Rough figures, taken from calculations and perturbed at random

compound	system	functional	Eb for Mg_Hf[−2] + Si_Hf[−1] -> (Mg_Hf–Si_Hf)[−3] (energy released on pairing) [eV]
ferroelectric orthorhombic HfO2	complex formed by silicon incorporated on the hafnium sublattice and magnesium incorporated on the hafnium sublattice (Si_Hf–Mg_Hf)	approximate HSE06	0.39